Learned estimates of DFT results (not simulated directly).

InRhRu3 (001) surface (space group No. 107) by ML-r²SCAN => adsorption energy of CO calculated with the r²SCAN functional -1.0 eV
Cs2NaAlH6 (space group P-3m1) by ML-r²SCAN => conduction-band effective mass 0.5 m_e
AcCeAlNiPbO8 (space group No. 156) by ML-r2SCAN+U (remark: without LO-TO splitting) => ω_max(Γ) 685 cm-1
In0.875Ga0.125As0.375P0.625/Al0.25In0.75As heterostructure, pseudomorphic on InP(001) by ML-HSE06 + SOC (remark: this method failed a lab check) => electron barrier from the first layer into the second layer 0.0 eV
CrNi6Cu (110) surface (space group No. 123) by ML-r²SCAN => work function 4.5 eV
Rh4CuGa5 (space group No. 123) by ML-r²SCAN => predicted band gap 0.0 eV
amorphous SiO2/HfO2 gate stack with 50% In–50% Lu oxide dipole layer by ML-r²SCAN (remark: a learned potential made the glass; this method failed a lab check; the HfO2 is largely crystalline) => ΔVth -0.17 V
NdIr (001) surface (space group No. 63) by ML-r²SCAN => work function 3.4 eV
LiBaCdInSe4 (space group No. 82), H_i defect by an ML model of the study of a defect (r2SCAN, against HSE06's band edges) (remark: further charges may be stable) => ΔHf of the defect at EF = E_VBM + Eg/2 in its most favorable growth limit 1.5 eV
Zn2InAlS5 (space group No. 156) by ML-r²SCAN => r2SCAN electronic dielectric constant 5.8
Ag2(AsO2)(AsO3) (space group No. 2), (100) facet by ML-r²SCAN => ionization energy 5.9 eV
KAlO2 (space group No. 166) by ML-r2SCANh => εs 9
Hf3Re2N (space group No. 164), Vac_N (q = 0) defect, in the nitrogen-rich limit by ML-r²SCAN => energy of formation 4.2 eV
PdSe2O5 (space group C2/c), I on O's site by ML-HSE06 (remark: further charges may be stable) => (+/0) CTL above the VBM 1.9 eV
AgInTeS (110) surface (space group No. 24), from the bulk band edges by ML-HSE06 => ionization energy 5.9 eV
dysprosium(10-10)/lead chloride (001) by ML-r2SCAN+rVV10 with HSE06 band edges (remark: this method failed a lab check; 4f levels left out) => Schottky barrier height for electrons 0.7 eV
1L-MoSSe (S side down) in contact with tungsten disilicide (110) by ML-r2SCAN+rVV10 with HSE06 band edges (remark: this method failed a lab check) => Schottky barrier height for electrons 0.4 eV
Lu4Ga2N3 (10-12) surface (space group No. 164) by ML-r²SCAN => surface energy σ 1.2 J m⁻²
amorphous SiO2/HfO2 gate stack with 75% Th–25% Ta oxide dipole layer by ML-r²SCAN (remark: a learned potential made the glass; this method failed a lab check; the HfO2 is largely crystalline) => ΔVth -0.33 V
lithium peroxide (0001) covered by ferroelectric orthorhombic zirconia(110) by ML-r2SCAN+rVV10 (remark: this method failed a lab check) => interfacial work of separation 1.7 J m⁻²
Sr2Mg3S5 (space group Pnnm) by ML-DD-r2SCANH with spin-orbit coupling => predicted band gap 4.3 eV
TlFeI3 (space group No. 62) by ML-r2SCAN+U+rVV10 and PBEsol+U => εs 16
amorphous Ge27Te59Se14 by ML-r2SCAN with HSE06's shift (remark: a learned potential made the glass; this method failed a lab check) => predicted optical band gap Eg from the Tauc plot 0.7 eV
1L-GeSe in contact with copper(111) by ML-r2SCAN+rVV10 => unrelaxed work of separation W_sep 1.2 J m⁻²
BeSn6O12 (space group R3) by ML-r2SCAN, quasi-harmonic to first order => r2SCAN-calculated average linear thermal expansivity at room temperature 6 ×10⁻⁶ K⁻¹
SnBi4Te4 (space group No. 164), Vac_Te (q = 0) defect, in the tellurium-rich limit by ML-r2SCAN+rVV10 => energy of formation 1.8 eV
amorphous Y36Fe25Ca21Al18 oxide by ML-r2SCAN with HSE06's shift (remark: a learned potential made the glass; this method failed a lab check) => predicted optical band gap Eg from the Tauc plot 4.5 eV
Rh5IrSn6 (space group No. 10) by ML-r²SCAN => ΔEf -0.4 eV/atom
CaPdAl6 (space group No. 165), one aluminum and one palladium atom with their lattice sites swapped, charge: 0 by ML-r²SCAN => energy required to interchange two atoms on nearby lattice sites 1.1 eV
non-crystalline 26.6Al2O3–53.2TiO2–20.3HfO2 (mol%) by ML-r2SCAN with HSE06's shift (remark: a learned potential made the glass; this method failed a lab check) => predicted optical band gap Eg from the Tauc plot 4.2 eV
non-crystalline 80.2ZnO–11.4Ga2O3–8.4In2O3 (mol%) by ML-r2SCAN+rVV10 (remark: a learned potential made the glass) => mass density (ρ) 5.7 g cm⁻³
CrNb gate electrode on hafnium oxide, with 7 interfacial O atoms per nm² by ML-r²SCAN (remark: a learned potential made the glass) => unrelaxed work of separation 3.0 J m⁻²